Surrogate-model predictions

ML-estimated r2SCAN+rVV10 predicts that Fm-3m Co2MnGa(100) on Pnma PtGe(001) has an ideal work of separation of 3.34 J m-2.